| compound | functional | remark | barrier height Φ_Bn [eV] |
|---|---|---|---|
| TaNi3/GaN(10-10) contact | ML-r2SCAN with HSE06 band edges | this method failed a lab check | 0.89 |
| TaPt2/InAlP2(001) contact | ML-r2SCAN with HSE06 band edges | this method failed a lab check | 1.11 |
| TaRh3/In2AsP(001) contact | ML-r2SCAN with HSE06 band edges | this method failed a lab check | 0.08 |
| LaCu2/AlGaAs2(110) contact | ML-r2SCAN with HSE06 band edges | this method failed a lab check | 0.78 |
| ZrCr2/SiGe(110) contact | ML-r2SCAN with HSE06 band edges | this method failed a lab check | 0.56 |
| CuGa2/GaP(110) contact | ML-r2SCAN with HSE06 band edges | this method failed a lab check | 1.40 |
| TaPd3/AlP(110) contact | ML-r2SCAN with HSE06 band edges | this method failed a lab check | 0.77 |
| Cd on c-BN(110) | ML-r2SCAN with HSE06 band edges | this method failed a lab check | 1.83 |